Crystal, Space group, Theory, Unsigned degree of spin polarisation at EF [%]
Li6Ta4Mn5H30, C2/m, ML-r²SCAN, 65.7